A fitted model's guesses for materials that may not exist (not calculations):

Q: What does ML-DFT (r2SCAN) give for a (110) slab of Ge2Rh2Y [I4/mmm]?
A: The work function is 4.10 eV.

Q: What does ML-DFT (r2SCAN) give for a (10-1) slab of C8H13NO7 [P-1] (from the bulk band edges)?
A: The ionization potential is 5.87 eV.